compound; symmetry; case; theory; remark; result
SrAl2SiN4; I-42m; -; ML-DFT-r2SCAN; -; static dielectric constant κ 11.0
AgInSiTe4; I-4; (110) surface; ML-DFT-r2SCAN; -; surface energy σ 0.40 J m⁻²
two-layer SnSiTe; -; -; ML-r2SCAN+rVV10; this method failed a lab check; work of adhesion (Wad) 0.329 J m⁻²
Ge(111) covered by ScAs; -; -; ML-r2SCAN with HSE06 band edges; this method failed a lab check; ΦBn 0.33 eV
NbTe2 on Si(001); -; -; ML-r2SCAN with HSE06 band edges; this method failed a lab check; ΦBn 0.42 eV
single-layer TiS3 contacted by graphite; -; -; ML-r2SCAN+rVV10; -; unrelaxed work of separation W_sep 0.33 J m⁻²
C11H18BNO5; P21; -; ML-r2SCAN+rVV10; -; mh* 10.3 m_0
amorphous Si52La34B14 oxide; -; -; ML-r2SCAN+rVV10; a learned potential made the glass; density 3.94 g/cm^3
amorphous In73Bi16Ga11 oxide; -; -; ML-r2SCAN+rVV10; a learned potential made the glass; modulus of elasticity 91 GPa
MgO(001) (rock salt type)/Al3Sc(111) interface; -; -; ML-r2SCAN+rVV10 with HSE06 band edges; -; ΦBn 3.05 eV
β-Ga2O3(100) covered by ZrMo2; -; -; ML-r2SCAN with HSE06 band edges; this method failed a lab check; ΦBn 0.25 eV
strontium palladium germanide Sr2Pd6Ge; P-3m1, No. 164; -; ML-DFT-r2SCAN; -; intraband plasma frequency 3.76 eV
ordered Mg0.8Zn0.2O; Cmcm, No. 63; -; ML-DFT-HSE06; -; optical dielectric constant 3.20
scandium tantalum iron germanide ScTaFe2Ge4; P-6, No. 174; -; ML-DFT-r2SCAN; -; intraband plasma frequency 1.74 eV
GaHf2O12P3; R-3c, No. 167; (01-12) facet, from the bulk band edges; ML-DFT-HSE06; -; VBM depth below vacuum 8.23 eV
zinc molybdenum chloride ZnMoCl6; R-3, No. 148; (01-12) facet, from the bulk band edges; ML-r2SCAN+U; -; VBM depth below vacuum 7.35 eV